{"formula": "BaP2 (barium phosphide)", "sg": "Pna21", "case": "(100) surface plane", "xc": "ML-DFT-r2SCAN", "ionization energy [eV]": 3.0}
{"formula": "Ba5TeSe4", "sg": "I-4", "case": "(120) surface", "xc": "ML-r²SCAN+rVV10", "ionization energy [eV]": 4.5}
{"formula": "Tl2PbO3 (thallium lead oxide)", "sg": "Pnma", "case": "(101) surface plane", "xc": "ML-DFT-r2SCAN", "ionization energy [eV]": 4.6}
{"formula": "Sr4SnP4 (strontium tin phosphide)", "sg": "P21/c", "case": "(001) surface plane", "xc": "ML-DFT-r2SCAN", "ionization energy [eV]": 3.1}
{"formula": "RbBaGaWO6", "sg": "F-43m", "case": "(110) surface", "xc": "ML-DFT-r2SCAN", "ionization energy [eV]": 6.0}
{"formula": "RbNiTaO4 (rubidium nickel tantalum oxide)", "sg": "Imma", "case": "(001) surface plane", "xc": "ML-r²SCAN+U", "ionization energy [eV]": 3.3}
{"formula": "CaTh8Mg7As8N8", "sg": "P1", "case": "(3-11) surface plane", "xc": "ML-DFT-r2SCAN", "ionization energy [eV]": 3.9}
{"formula": "ZnZrF6 (zinc zirconium fluoride)", "sg": "Fm-3m", "case": "(100) surface plane", "xc": "ML-DFT-r2SCAN", "ionization energy [eV]": 10.0}